Properties predicted by machine learning for real and hypothetical materials (not first-principles results)

ML-r²SCAN+rVV10 with HSE06 band edges predicts that La on the Hg site in BeHgTe2 (I-42d) (at the defect's most favorable μ limit) (remark: further charges may be stable) has a formation energy with Fermi level in mid gap of 2.13 eV. ML-r²SCAN with HSE06 band edges predicts that a Sb-on-As antisite in SbS5As (P212121) (at the defect's most favorable μ limit) (remark: further charges may be stable) has a formation energy with Fermi level in mid gap of 0.27 eV. ML-r²SCAN with HSE06 band edges gives Si on the Ga site in AGS (I-42d) (at the defect's most favorable μ limit) (remark: further charges may be stable) a formation energy with Fermi level in mid gap of 0.34 eV. ML-r²SCAN with HSE06 band edges predicts that an O vacancy defect in PbSr5O6 (C2/m) (at the defect's most favorable μ limit) (remark: further charges may be stable) has a formation energy with Fermi level in mid gap of 2.25 eV. ML-r²SCAN with HSE06 band edges predicts that O vacancy in Li3TaO4 (I-43m) (in the growth that favours it most) (remark: further charges may be stable) has a formation energy with Fermi level in mid gap of -0.07 eV. an ML model of the study of a defect (r²SCAN, against HSE06's band edges) predicts that a Na interstitial in GaZn2O2N (Cmc21) (remark: further charges may be stable) has a defect's formation energy in mid-gap, under the growth that favours it of 1.84 eV. an ML model of the study of a defect (r²SCAN+rVV10, against HSE06's band edges) predicts that an Ag interstitial in BiSb7Te12 (C2/m) (remark: further charges may be stable) has a defect's formation energy in mid-gap, under the growth that favours it of 0.74 eV. ML-r²SCAN with HSE06 band edges gives a Ba self-interstitial in Y2Ba3O6 (Pnna) (at the defect's most favorable μ limit) (remark: further charges may be stable) a formation energy with Fermi level in mid gap of 0.84 eV. ML-r²SCAN with HSE06 band edges gives a Se self-interstitial in Ga5CuSe4S4 (P-42m) (at the defect's most favorable μ limit) (remark: further charges may be stable) a formation energy with Fermi level in mid gap of 2.16 eV. an ML model of the study of a defect (r²SCAN, against HSE06's band edges) predicts that a Bi-on-La antisite in BiLaO3 (R3c) (remark: further charges may be stable) has a defect's formation energy in mid-gap, under the growth that favours it of 0.20 eV. an ML model of the study of a defect (r²SCAN, against HSE06's band edges, with one trapped carrier's self-interaction removed) gives Mn on Sr's site in Sr2IrTaO6 (P21/c) (remark: further charges may be stable) a defect's formation energy in mid-gap, under the growth that favours it of 1.57 eV. ML-r²SCAN with HSE06 band edges gives a Hf interstitial in gamma-boron (at the defect's most favorable μ limit) (remark: further charges may be stable) a formation energy with Fermi level in mid gap of 5.60 eV. ML-r²SCAN+rVV10 with HSE06 band edges gives N on the S site in Hg3TeS2 (C2) (at the defect's most favorable μ limit) (remark: further charges may be stable) a formation energy with Fermi level in mid gap of 3.56 eV. ML-r²SCAN with HSE06 band edges predicts that N on the S site in ZnBeS2 (Pmn21) (at the defect's most favorable μ limit) (remark: further charges may be stable) has a formation energy with Fermi level in mid gap of 1.20 eV. ML-r²SCAN with HSE06 band edges gives Al on the C site in Mg2B24C (P-4n2) (at the defect's most favorable μ limit) (remark: further charges may be stable) a formation energy with Fermi level in mid gap of 5.91 eV. an ML model of the study of a defect (r²SCAN+rVV10, against HSE06's band edges) gives a H interstitial in indium(III) arsenide (P63mc) (remark: further charges may be stable) a defect's formation energy in mid-gap, under the growth that favours it of 1.57 eV. an ML model of the study of a defect (r²SCAN, against HSE06's band edges) predicts that a H interstitial in SnB64 (R-3m) (remark: further charges may be stable) has a defect's formation energy in mid-gap, under the growth that favours it of 1.61 eV. an ML model of the study of a defect (r²SCAN, against HSE06's band edges) predicts that Si on the Al site in Al3SmO6 (P21/m) (remark: further charges may be stable) has a defect's formation energy in mid-gap, under the growth that favours it of -0.27 eV. an ML model of the study of a defect (r²SCAN, against HSE06's band edges) predicts that an Au interstitial in PtSi64 (R-3m) (remark: further charges may be stable) has a defect's formation energy in mid-gap, under the growth that favours it of 2.02 eV. ML-r²SCAN with HSE06 band edges gives Ge on the Si site in Y4Si2O7S3 (I41/amd) (at the defect's most favorable μ limit) (remark: further charges may be stable) a formation energy with Fermi level in mid gap of 0.48 eV. an ML model of the study of a defect (r²SCAN, against HSE06's band edges, with one trapped carrier's self-interaction removed) predicts that a H interstitial in bismuth cobaltite (R3c) (remark: further charges may be stable) has a defect's formation energy in mid-gap, under the growth that favours it of 0.44 eV. ML-r²SCAN with HSE06 band edges predicts that As on the Ge site in calcium orthogermanate (I4/mmm) (at the defect's most favorable μ limit) (remark: further charges may be stable) has a formation energy with Fermi level in mid gap of 0.33 eV. ML-r²SCAN with HSE06 band edges predicts that a Ca vacancy defect in Al4CaS7 (Pmn21) (at the defect's most favorable μ limit) (remark: further charges may be stable) has a formation energy with Fermi level in mid gap of 0.20 eV. ML-r²SCAN+rVV10 with HSE06 band edges predicts that F on the S site in SnAg2TeS2 (Imm2) (at the defect's most favorable μ limit) (remark: further charges may be stable) has a formation energy with Fermi level in mid gap of 1.02 eV.